compound  space group  functional  remark  result
Fe4Sn2Ge3OsW2  P3m1  ML-r²SCAN  -  spin polarisation at Fermi level -4 %
Fm-3m Ag(100) on R-3m SrZrN2(10-14)  -  ML-r2SCAN+rVV10 with HSE06 band edges  this method failed a lab check  hole barrier 1.09 eV